Predictions of a model fitted to DFT for possibly hypothetical materials (not first-principles results).

A Fe substitutional on Ta in lutetium tantalate (LuTaO$_{4}$) (I4$_{1}$/a, No. 88) was studied in ML-DD-RSH-CAM (remark: further charges may be stable), where its charge-state transition level (+/0) referenced to the VBM equals 1.07 eV.
TaPd$_{3}$ on diamond(001) was studied in ML-r2SCAN with HSE06 band edges (remark: this method failed a lab check), where its n-type Schottky barrier equals 4.20 eV.